These calculated values have been blurred a little, so none is exact

When a pair made of a substitutional S impurity at the O site and a Cu interstitial in monoclinic HfO2 (space group P21/c) is calculated with approximate HSE (remark: a level of S_O–Cu_i may be missing), the binding energy E_b (positive = bound) for (S_O-Cu_i)^{-1} from S_O^{0} + Cu_i^{-1} is 1.1 eV.

When a pair made of a substitutional As impurity at the Si site and a Si-site vacancy in α-quartz SiO2 (space group P3221) is calculated with approximate HSE (remark: As_Si–v_Si(-3) may not be converged; the host may rearrange around v_Si(-2)), the binding energy E_b (positive = bound) for (As_Si-V_Si)^{-3} from As_Si^{-1} + V_Si^{-2} is 1.91 eV.